According to ML-r2SCAN, amorphous As12Sn7Se81 (remark: a learned potential made the glass) has a static dielectric constant of 10.2.